ML-r2SCAN+rVV10 predicts that a Nb (110) coating on W-terminated WC (0001) (remark: this method failed a lab check) has a separation work of 5.22 J m-2.
ML-r2SCAN+rVV10 gives Ca(001) on Ti-ended Ti2GaC(0001) (211 MAX structure) (remark: this method failed a lab check) a separation work of 1.98 J m-2.